tetragonal FePt(001)/triclinic HfZrO4(001) [baddeleyite (001)] | ML-r2SCAN+rVV10 with HSE06 band edges (remark: this method failed a lab check) | electron injection barrier: 1.22 eV
melt-quenched amorphous Ti0.64Si0.27W0.09O2.09 | ML-r2SCAN with HSE06's shift (remark: a learned potential made the glass; this method failed a lab check) | predicted Tauc gap: 4.18 eV